# ML estimates for possibly hypothetical materials

formula	space group	system	functional	result
LaInTeO6	P312	(0001) surface, from the bulk band edges	ML-r²SCAN	ionization potential (IP) 5.30 eV
Ni (111)/antifluorite-type Li₂O (111) stack	-	-	ML-r2SCAN+rVV10 with HSE06 band edges	Schottky barrier height for electrons 5.03 eV